Surrogate-model predictions

estimated r2SCAN+rVV10 run on PrCd(100) [Pm-3m] deposited on scandium dodecaboride (111) [Fm-3m] finished: work of separation = 4 J/m^2
estimated r2SCAN+rVV10 run on copper(100) [Fm-3m] deposited on niobium arsenide (001) [I4₁md] finished: work of separation = 4.13 J/m^2
estimated r2SCAN+rVV10 run on TmTl(100) [Pm-3m] deposited on dysprosium dihydride (111) [Fm-3m] finished: work of separation = 1.8 J/m^2
estimated r2SCAN+rVV10 run on LaZn(110) [Pm-3m] deposited on SrN₂O₆(100) [Pa-3] (remark: this method failed a lab check: work of separation) finished: work of separation = 1 J/m^2
estimated r2SCAN+rVV10 run on P63/mmc Zr2N2S(0001) on R-3m Bi2Se3(0001) finished: work of separation = 0.29 J/m^2
estimated r2SCAN+rVV10 run on Pt₂B(10-10) [P6₃/mmc] deposited on lithium iodide (110) [Fm-3m] (remark: this method failed a lab check: work of separation) finished: work of separation = 0.64 J/m^2
estimated r2SCAN+rVV10 run on P21/c Pd7Se2(100) on Pm-3m LaZn(111) finished: work of separation = 3.8 J/m^2
estimated r2SCAN+rVV10 run on molybdenum(110) [Im-3m] deposited on zinc tin arsenide (110) [I-42d] (remark: this method failed a lab check: work of separation) finished: work of separation = 2.7 J/m^2
estimated r2SCAN+rVV10 run on holmium monotelluride (100) [Fm-3m] deposited on chrome carbide (101) [Pnma] finished: work of separation = 2.29 J/m^2
estimated r2SCAN+rVV10 run on Pd₂Ge(10-10) [P-62m] deposited on zinc germanium nitride (100) [Pna2₁] (remark: this method failed a lab check: work of separation) finished: work of separation = 2.22 J/m^2
estimated r2SCAN+rVV10 run on KSmS₂(10-14) [R-3m] deposited on YCuO₂(11-22) [P6₃/mmc] finished: work of separation = 0.99 J/m^2
estimated r2SCAN+rVV10 run on hafnium oxide (10-1) [P2₁/c] deposited on lithium chloride (100) [Fm-3m] finished: work of separation = 0.62 J/m^2
estimated r2SCAN+rVV10 run on Nb₂B₃(010) [Cmcm] deposited on tellurium trioxide (01-12) [R-3c] (remark: this method failed a lab check: work of separation) finished: work of separation = 6.72 J/m^2
estimated r2SCAN+rVV10 run on I-42m Cu2CdGeSe4(103) on Pnnm FeAs2(010) finished: work of separation = 0.71 J/m^2
estimated r2SCAN+rVV10 run on scheelite-structured calcium tungstate (001)/sodium(110) interface (remark: this method failed a lab check: a work of adhesion's change between two substrates) finished: work of separation = 0.53 J/m^2
estimated r2SCAN+rVV10 run on Pm-3m YPd3(100) on Fm-3m NaBr(100) (remark: this method failed a lab check: work of separation) finished: work of separation = 0.91 J/m^2
estimated r2SCAN+rVV10 run on LuIr₂(100) [Fd-3m] deposited on Cu₂HgGeS₄(001) [I-42m] (remark: this method failed a lab check: work of separation) finished: work of separation = 2.69 J/m^2
estimated r2SCAN+rVV10 run on Pd₃Sn(110) [Pm-3m] deposited on silver gallium sulfide (101) [I-42d] (remark: this method failed a lab check: work of separation) finished: work of separation = 1.65 J/m^2
estimated r2SCAN+rVV10 run on I41md TaAs(001) on Cmcm Zr3AlN(021) finished: work of separation = 4.25 J/m^2
estimated r2SCAN+rVV10 run on ruthenium disulfide (100) [Pa-3] deposited on zinc silicon arsenide (100) [I-42d] finished: work of separation = 1.04 J/m^2
estimated r2SCAN+rVV10 run on CuScS₂(11-20) [P3m1] deposited on cadmium sulfide (110) [F-43m] finished: work of separation = 0.61 J/m^2
estimated r2SCAN+rVV10 run on spinel-structured zinc gallate (001)/nickel monoaluminide (110) interface (remark: this method failed a lab check: a work of adhesion's change between two substrates) finished: work of separation = 1.23 J/m^2
estimated r2SCAN+rVV10 run on zinc chloride (100) [Pna2₁] deposited on bismuth vanadate (110) [C2/c] finished: work of separation = 0.67 J/m^2
estimated r2SCAN+rVV10 run on HfPdSn(110) [F-43m] deposited on nickel oxide (100) [Fm-3m] finished: work of separation = 1.35 J/m^2
estimated r2SCAN+rVV10 run on NbGa₃(001) [I4/mmm] deposited on silicon(100) [Fd-3m] (remark: this method failed a lab check: work of separation) finished: work of separation = 3.55 J/m^2
estimated r2SCAN+rVV10 run on Nb₅Se₄(110) [I4/m] deposited on YGa₂(10-11) [P6/mmm] finished: work of separation = 1.31 J/m^2
estimated r2SCAN+rVV10 run on Ti₄O₅(101) [I4/m] deposited on praseodymium dihydride (111) [Fm-3m] finished: work of separation = 2.33 J/m^2
estimated r2SCAN+rVV10 run on technetium(10-10) [P6₃/mmc] deposited on hafnium disulfide (0001) [P-3m1] (remark: this method failed a lab check: work of separation) finished: work of separation = 1.62 J/m^2
estimated r2SCAN+rVV10 run on I4/mmm ZrH2(101) on P63/mmc Tm(0001) finished: work of separation = 2.33 J/m^2
estimated r2SCAN+rVV10 run on scandium antimonide (100) [Fm-3m] deposited on yttrium sesquicarbide (100) [I-43d] finished: work of separation = 1.61 J/m^2
estimated r2SCAN+rVV10 run on P63/mmc MnSb(10-10) on Fm-3m Co2FeAl(111) finished: work of separation = 3.15 J/m^2
estimated r2SCAN+rVV10 run on P63mc CdSe(10-10) on F-43m BeSe(111)A finished: work of separation = 0.56 J/m^2